Surrogate-model predictions

formula; case; method; remark; result
monoclinic HfO2; mobile interstitial Co in charge state +1; surrogate r2SCAN; -; migration barrier 3.08 eV
2H-AlN; Te on N's site next to Y on Al's site; estimated HSE06; shallow levels aren't counted; transition level above valence band (+3/+2) 0.52 eV